{"formula": "1L MoSSe (S side down) on an In (101) electrode", "xc": "ML-r2SCAN+rVV10", "unrelaxed work of adhesion [J/m^2]": 0.49}
{"formula": "1L ZrS2 on a V (110) electrode", "xc": "ML-r2SCAN+rVV10", "unrelaxed work of adhesion [J/m^2]": 3.41}
{"formula": "1L WSSe (S side down) on a TaN (100) electrode", "xc": "ML-r2SCAN+rVV10", "unrelaxed work of adhesion [J/m^2]": 1.47}
{"formula": "1L PtSe2 on a RhTe2 electrode", "xc": "ML-r2SCAN+rVV10", "unrelaxed work of adhesion [J/m^2]": 0.38}
{"formula": "1L GeSe on an In (101) electrode", "xc": "ML-r2SCAN+rVV10", "unrelaxed work of adhesion [J/m^2]": 0.54}
{"formula": "1L BiOCl on a Cr (110) electrode", "xc": "ML-r2SCAN+rVV10", "unrelaxed work of adhesion [J/m^2]": 1.52}
{"formula": "1L GaS on a VTe2 electrode", "xc": "ML-r2SCAN+rVV10", "unrelaxed work of adhesion [J/m^2]": 0.25}
{"formula": "monolayer MoSSe (S side down) on Pb(100)", "xc": "ML-r2SCAN+rVV10", "unrelaxed work of adhesion [J/m^2]": 0.42}
{"formula": "1L Bi2Te3 on a Rh (100) electrode", "xc": "ML-r2SCAN+rVV10", "unrelaxed work of adhesion [J/m^2]": 3.07}
{"formula": "1L α-In2Se3 (tetrahedral In down) on a Bi (0001) electrode", "xc": "ML-r2SCAN+rVV10", "unrelaxed work of adhesion [J/m^2]": 0.24}
{"formula": "1L InSe on a Fe (110) electrode", "xc": "ML-r2SCAN+rVV10", "unrelaxed work of adhesion [J/m^2]": 2.31}
{"formula": "monolayer BiOBr on Ni(100)", "xc": "ML-r2SCAN+rVV10", "unrelaxed work of adhesion [J/m^2]": 0.70}